Surrogate-model predictions

We ran ML-r²SCAN+rVV10 on the PdTe(0001) [P6₃/mmc]/YGe₃(001) [Cmcm] interface and found that its interfacial work of separation is 2.55 J/m2.

We ran ML-r²SCAN+rVV10 on Pnma Co2Si(001) on P4/mbm Hf3Ge2(110) and found that its interfacial work of separation is 4.62 J/m2.

When F-43m AlP(110) on R-3c LaAlO3(11-20) is calculated with ML-r²SCAN+rVV10, the interfacial work of separation is 2.34 J/m2.

When the PtGe₂(010) [Pnnm]/MnPt(110) [P4/mmm] interface is calculated with ML-r²SCAN+rVV10, the interfacial work of separation is 2.71 J/m2.

We ran ML-r²SCAN+rVV10 on the WN(101̄0) [P6̄m2]/Pd₄S(110) [P4̄2₁c] interface and found that its interfacial work of separation is 2 J/m2.

When Fm-3m RbH(110) on Fm-3m MgO(100) is calculated with ML-r²SCAN+rVV10, the interfacial work of separation is 0.42 J/m2.

When I4/mcm Pt3Ge(112) on F-43m BP(110) is calculated with ML-r²SCAN+rVV10 (remark: this method failed a lab check: work of separation), the interfacial work of separation is 2.8 J/m2.

When P6222 NbGe2(10-11) on P-4m2 HgCdTe2(100) [zincblende (110)] is calculated with ML-r²SCAN+rVV10 (remark: this method failed a lab check: work of separation), the interfacial work of separation is 0.97 J/m2.

When the MoTe₂(0001) [P6₃/mmc]/InAs(100) [F4̄3m] interface is calculated with ML-r²SCAN+rVV10, the interfacial work of separation is 0.33 J/m2.

We ran ML-r²SCAN+rVV10 on the Ag(100) [Fm3̄m]/CuAlTe₂(103) [I4̄2d] interface (remark: this method failed a lab check: work of separation) and found that its interfacial work of separation is 1.07 J/m2.

When the Cu(110) [Fm3̄m]/Cu₂CdSnS₄(103) [I4̄2m] interface is calculated with ML-r²SCAN+rVV10 (remark: this method failed a lab check: work of separation), the interfacial work of separation is 1.77 J/m2.

We ran ML-r²SCAN+rVV10 on Sr(111) deposited on V₂O₅(001) (remark: this method failed a lab check: a work of adhesion's change between two substrates) and found that its interfacial work of separation is 3.15 J/m2.

We ran ML-r²SCAN+rVV10 on the Ta(110) [Im3̄m]/SmSI(0001) [R3̄m] interface (remark: this method failed a lab check: work of separation) and found that its interfacial work of separation is 0.78 J/m2.

We ran ML-r²SCAN+rVV10 on Fm-3m Pb(100) on P6/mmm YCo5(0001) and found that its interfacial work of separation is 2.31 J/m2.

We ran ML-r²SCAN+rVV10 on the ThSe(100) [Fm3̄m]/HfIr₃(110) [Pm3̄m] interface and found that its interfacial work of separation is 3.59 J/m2.

When the Bi₂Ru₂O₇(111) [Fd3̄m]/Ar(111) [Fm3̄m] interface is calculated with ML-r²SCAN+rVV10 (remark: this method failed a lab check: work of separation), the interfacial work of separation is 0.21 J/m2.